ML-r2SCAN meta-GGA gives Mg6Hg2S7O (space group P-4m2) (300 K) a κ_lat (grain size 100 nm) of 2.98 W/m·K.

ML-r2SCAN meta-GGA gives LaGa2Si2RhSO13 (space group P-1) (300 K) a κ_lat (grain size 100 nm) of 2.83 W/m·K.

ML-r2SCAN meta-GGA predicts that Sr4Cr5NiSe3O26 (space group C2) (300 K) has a κ_lat (grain size 100 nm) of 1.44 W/m·K.

ML-r²SCAN+U gives MnP3O9 (space group P212121) (300 K) a κ_lat (grain size 100 nm) of 1.73 W/m·K.

ML-r2SCAN meta-GGA gives InPTe (space group Pmn21) (300 K) a κ_lat (grain size 100 nm) of 3.05 W/m·K.

ML-r2SCAN meta-GGA predicts that Sr4Mn3Ge4IrO24 (space group P3) (at 300 K) has a κ_lat (grain size 100 nm) of 2.24 W/m·K.

ML-r²SCAN+rVV10 predicts that WOBr4 (space group I4) (300 K) has a κ_lat (grain size 100 nm) of 2.05 W/m·K.

ML-r²SCAN+rVV10 gives MgCaSnSb2 (space group Cmc21) (300 K) a κ_lat (grain size 100 nm) of 0.80 W/m·K.

ML-r²SCAN+U gives MnSn2MoRu2S5O5 (space group Pc) (300 K) a κ_lat (grain size 100 nm) of 2.94 W/m·K.

ML-r²SCAN+rVV10 gives ordered Mg0.2Cd0.8Te (space group I-4) (300 K) a κ_lat (grain size 100 nm) of 1.75 W/m·K.

ML-r²SCAN+rVV10 gives NbBrCl2O (space group P-1) (300 K) a κ_lat (grain size 100 nm) of 2.02 W/m·K.

ML-r2SCAN meta-GGA gives Ca4BiAsO (space group I4mm) (300 K) a κ_lat (grain size 100 nm) of 1.88 W/m·K.

ML-r2SCAN meta-GGA gives scheelite-type SmVO4 (300 K) a κ_lat (grain size 100 nm) of 4.7 W/m·K.

ML-r²SCAN+rVV10 predicts that Cu2CdSnTe2Se2 (space group P4/nmm) (at 300 K) has a κ_lat (grain size 100 nm) of 2.01 W/m·K.

ML-r2SCAN meta-GGA gives Tm3Be2Al3S11 (space group Pnma) (300 K) a κ_lat (grain size 100 nm) of 1.81 W/m·K.

ML-r2SCAN meta-GGA predicts that Sr2Al2GeO7 (space group P21) (300 K) has a κ_lat (grain size 100 nm) of 2.32 W/m·K.